Calculated results with some random noise added

m-HfO₂, Ba replacing Hf neighboring Sn replacing Hf / approximate HSE06 (remark: some electrons of Ba_Hf–Sn_Hf(-4) may be the host's own; the host may rearrange around Ba_Hf–Sn_Hf(-4)) / ε(-2/-4) − Ev 4.22 eV
α-quartz SiO₂, Ge replacing Si neighboring a Li interstitial / approximate HSE06 / ε(+1/-1) − Ev 5.72 eV
beta-Si₃N₄, Ge replacing Si neighboring Ge replacing Si / approximate HSE06 (remark: Ge_Si–Ge_Si(-4) has rearranged away from the named sites; Ge_Si–Ge_Si(-4) may not be converged; some electrons of Ge_Si–Ge_Si(-4) may be the host's own) / ε(-2/-4) − Ev 5.48 eV
HfZrO₄ (Pc), Si replacing Hf neighboring Ta replacing Hf, an ordered alloy / approximate HSE06 (remark: some electrons of Si_Hf–Ta_Hf(-4) may be the host's own; Si_Hf–Ta_Hf(-4) may not be converged; some electrons of Si_Hf(-2) may be the host's own) / pairing energy for Si_Hf′′ + Ta_Hf′′ -> (Si_Hf-Ta_Hf)′′′′ (energy cost of separating the pair) -0.23 eV
rock-salt ZrN (Fm3̄m), H hopping between interstitial positions / approximate r²SCAN / migration barrier for 3D diffusion 1.34 eV
Al (Fm-3m), O migration by the interstitial mechanism, fcc / approximate r²SCAN / migration barrier for 3D diffusion 1.17 eV
GaP (F-43m), Ta migration by the interstitial mechanism, zinc-blende, charge +2, unpaired electrons: 3 / approximate HSE06 (remark: If the spin changes on the way, to 1 unpaired electrons, the barrier in r2SCAN could be as low as 1.89 eV; If the spin changes on the way, to 1 unpaired electrons, the barrier in HSE06 could be as low as 2.06 eV) / migration barrier for 3D diffusion 2.09 eV
rutile SnO₂ (P4₂/mnm), Ar hopping between interstitial positions, neutral charge state / approximate HSE06 / migration energy barrier along the [0 0 1] direction 0.33 eV
β-Ga2O3 (C2/m), F on O's site next to Li on Ga's site / approximate HSE06 / pairing energy for neutral defects (energy cost of separating the pair) 4.12 eV
HfSiO4 (I41/amd), N on O's site next to P on Si's site / approximate HSE06 (remark: N_O–P_Si(-4) has rearranged away from the named sites; some electrons of N_O–P_Si(-4) may be the host's own) / ε(-2/-4) − Ev 6.73 eV
GaN, Mn hopping between interstitial positions, 2+ charge state, unpaired electrons: 5 / approximate HSE06 / migration energy for two-dimensional diffusion in the (0 0 1) plane 1.63 eV
2H-WS2 (P63/mmc), Cl on S's site next to Re on W's site / approximate HSE06 (remark: at or just beyond a band edge in HSE06) / ε(+2/+1) − Ev 0.06 eV
ordered zinc-blende SiGe (F4̄3m), He hopping between interstitial positions, neutral charge state / approximate r²SCAN / migration barrier for 3D diffusion 0.34 eV
InP, O replacing P neighboring antisite P on the In sublattice / approximate HSE06 / pairing energy for O_P• + P_In•• -> (O_P-P_In)••• (energy cost of separating the pair) 0.62 eV
GaAs, vacant As site neighboring a H interstitial / approximate HSE06 (remark: v_As–H_i can rearrange into a lower defect) / ε(+2/0) − Ev 0.84 eV
C-type Y₂O₃, Cl replacing O / approximate HSE06 / ε(+1/0) − Ev 5.2 eV
bixbyite In₂O₃, W replacing In neighboring Zr replacing In / approximate HSE06 / pairing energy for W_In••• + Zr_In• + e⁻ -> (W_In-Zr_In)••• (energy cost of separating the pair) -0.4 eV
TiN, Ni–vacancy pair moving on the Ti sublattice / approximate r²SCAN / migration barrier for 3D diffusion 2.24 eV
cubic Sc2O3 (Ia-3), vacancy of Sc next to interstitial H / approximate HSE06 / Ec − ε(0/-2) 4.04 eV
AlN, B replacing Al neighboring a vacant Al site / approximate HSE06 (remark: B_Al–v_Al can rearrange into a lower defect; v_Al can rearrange into a lower defect) / pairing energy for B_Al× + Va_Al× -> (B_Al-Va_Al)× (energy cost of separating the pair) 0.86 eV
sapphire (Al₂O₃), Zn replacing Al neighboring Zr replacing Al / approximate HSE06 / acceptor ionization energy (0/-1) 6.52 eV
cubic diamond (C), substitutional O impurity neighboring a single vacancy / approximate HSE06 / ε(-1/-2) − Ev 4.81 eV
Rh, vanadium–vacancy pair moving on the Rh sublattice / approximate r²SCAN / migration barrier for 3D diffusion 0.99 eV
Ge (Fd-3m), Ca migration by the interstitial mechanism, diamond-cubic, charge +2 / approximate r²SCAN / migration barrier for 3D diffusion 1.48 eV